Surrogate-model predictions

Q: What does ML-predicted DFT (r2SCAN) give for interstitial tungsten (W_i) diffusion in aluminum arsenide (AlAs) (q=+4)?
A: The migration barrier is 1.9 eV.

Task: estimate the ML-estimated hybrid DFT (HSE06) result for the Sr_Zr-Cu_i associate in monoclinic zirconia (remark: shallow levels aren't counted).
Answer: (0/+) defect level above the top of the valence band 0.97 eV

Q: What does surrogate DFT (r2SCAN) give for interstitial bromine (Br_i) diffusion in rutile titanium dioxide [P42/mnm, #136] (q=+3)?
A: The migration barrier is 1.17 eV.

Q: What does surrogate hybrid DFT (HSE06) give for interstitial nitrogen (N_i) diffusion in silicon (Si) (q=0)?
A: The migration barrier is 1.18 eV.

Q: What does ML-hybrid DFT (HSE06) give for the P_C-Mn_i associate in 4H-silicon carbide (remark: shallow levels aren't counted)?
A: The (+/2+) defect level above the top of the valence band is 1.62 eV.

Q: What does surrogate hybrid DFT (HSE06) give for the Nb_Ga-Si_Ga associate in gallium nitride (GaN)?
A: The Eb for EF at the CBM (energy cost of separating the pair) is 0.13 eV.

Task: estimate the ML-estimated hybrid DFT (HSE06) result for Fe on Al's site next to Hf on Al's site in wurtzite AlN [P63mc].
Answer: Eb for (Fe_Al–Hf_Al)′′ formed from Fe_Al′ + Hf_Al′ (energy cost of separating the pair) 0.57 eV

Task: estimate the ML-hybrid DFT (HSE06) result for the C_Ga-Y_In associate in CuAu-I ordered In0.5Ga0.5As (ordered alloy phase).
Answer: Eb for (C_Ga–Y_In)^{•} formed from C_Ga^{•} + Y_In^{×} (energy cost of separating the pair) 0.21 eV

Task: estimate the estimated hybrid DFT (HSE06) result for interstitial phosphorus (P_i) diffusion in ordered crystalline IGZO [P2/m, #10] (q=+1).
Answer: migration barrier 1.23 eV

Q: What does estimated hybrid DFT (HSE06) give for Se on As's site next to interstitial vanadium (V, which isn't a vacancy) in zinc-blende GaAs [F-43m]?
A: The Eb for (Se_As–vanadium_i)^{••} formed from Se_As^{•} + vanadium_i^{•} (energy cost of separating the pair) is -0.21 eV.

Task: estimate the ML-estimated hybrid DFT (HSE06) result for vacancy-mediated cadmium diffusion on the germanium sublattice in germanium (Ge) (q=0).
Answer: migration barrier 1.33 eV

Task: estimate the estimated hybrid DFT (HSE06) result for the Sb_In-Y_In associate in indium phosphide (InP) (remark: shallow levels aren't counted).
Answer: (+/2+) defect level above the top of the valence band 0.82 eV

Task: estimate the ML-hybrid DFT (HSE06) result for the As_Te-F_i associate in cadmium telluride (CdTe).
Answer: Eb for EF at the VBM (energy cost of separating the pair) 0.33 eV

Task: estimate the ML-predicted hybrid DFT (HSE06) result for the Cl_O-K_i associate in α-alumina.
Answer: Eb for neutral pair from neutral constituents (energy cost of separating the pair) 1.95 eV

Q: What does surrogate hybrid DFT (HSE06) give for interstitial nickel (Ni_i) diffusion in polar orthorhombic hafnium oxide [Pca21, #29] (q=+3)?
A: The migration barrier is 2.85 eV.

Task: estimate the surrogate hybrid DFT (HSE06) result for the K_Mo-P_S associate in molybdenite (molybdenum disulfide) [P63/mmc, #194].
Answer: Eb for (K_Mo–P_S)^{••} formed from K_Mo^{•} + P_S′ + 2 h⁺ (energy cost of separating the pair) 1.44 eV

Q: What does ML-predicted hybrid DFT (HSE06) give for the In_B-O_N associate in cubic boron nitride?
A: The Eb for EF at the VBM (energy cost of separating the pair) is 0.61 eV.

Q: What does estimated hybrid DFT (HSE06) give for Mn on Si's site next to interstitial O in beta-Si3N4 [P63/m]?
A: The Eb for (Mn_Si–O_i)^{×} formed from Mn_Si^{×} + O_i^{×} (energy cost of separating the pair) is 0.93 eV.

Q: What does ML-predicted hybrid DFT (HSE06) give for the Mo_W-Co_i associate in 2H-tungsten disulfide [P63/mmc, #194]?
A: The Eb for EF at the VBM (energy cost of separating the pair) is -0.08 eV.

Q: What does estimated hybrid DFT (HSE06) give for the K_W-Cu_i associate in 2H-tungsten diselenide [P63/mmc, #194]?
A: The Eb for (K_W–Cu_i)^{•} formed from K_W^{×} + Cu_i^{•} (energy cost of separating the pair) is 0.49 eV.

Q: What does ML-predicted hybrid DFT (HSE06) give for the B_Si-Sn_Hf associate in hafnium silicate (HfSiO4) [I41/amd, #141]?
A: The Eb for EF at the VBM (energy cost of separating the pair) is 0.02 eV.

Q: What does ML-estimated hybrid DFT (HSE06) give for the C_Sc-W_Sc associate in cubic scandium oxide [Ia-3, #206]?
A: The Eb for EF at the CBM (energy cost of separating the pair) is 1.31 eV.

Task: estimate the ML-predicted hybrid DFT (HSE06) result for B on Zn's site next to Sb on Zn's site in wurtzite ZnO [P63mc].
Answer: Eb for (B_Zn–Sb_Zn)^{••} formed from B_Zn^{•} + Sb_Zn^{•} (energy cost of separating the pair) 0.04 eV

Q: What does surrogate DFT (r2SCAN) give for interstitial nitrogen (N_i) diffusion in rhombohedral lanthanum aluminate [R-3c, #167] (q=-1)?
A: The migration barrier is 1.38 eV.

Q: What does ML-estimated DFT (r2SCAN) give for Fe migration by the interstitial mechanism in SiGe [F-43m] (ordered zinc-blende, charge +2)?
A: The migration barrier is 0.7 eV.

Q: What does surrogate hybrid DFT (HSE06) give for the Al_Si-Li_Si associate in alpha-quartz silica?
A: The Eb for EF at the CBM (energy cost of separating the pair) is -2.41 eV.

Task: estimate the ML-estimated hybrid DFT (HSE06) result for the Hf_Sn-La_Sn associate in rutile tin dioxide.
Answer: Eb for EF at midgap (energy cost of separating the pair) 0.21 eV

Q: What does ML-estimated DFT (r2SCAN) give for vacancy-mediated iodine diffusion on the oxygen sublattice in hexagonal lanthanum oxide [P-3m1, #164] (q=+3)?
A: The migration barrier is 2.03 eV.

Task: estimate the ML-estimated DFT (r2SCAN) result for Br migration by the interstitial mechanism in BAs [F-43m] (zinc-blende, charge +1).
Answer: migration barrier 1.72 eV

Task: estimate the surrogate hybrid DFT (HSE06) result for Al on Zn's site next to B on Zn's site in ZnTe [F-43m].
Answer: Eb for EF at the VBM (energy cost of separating the pair) -0.17 eV

Q: What does estimated hybrid DFT (HSE06) give for the F_O-Li_In associate in c-indium oxide (remark: shallow levels aren't counted)?
A: The (+/2+) defect level above the top of the valence band is 0.22 eV.

Q: What does ML-predicted DFT (r2SCAN) give for vacancy-mediated germanium diffusion on the platinum sublattice in platinum (Pt)?
A: The migration barrier is 0.89 eV.